compound, symmetry, functional, ⟨ħω_LO⟩ [meV]
Cu3PSe3S, Cm, ML-r2SCAN meta-GGA, 30.7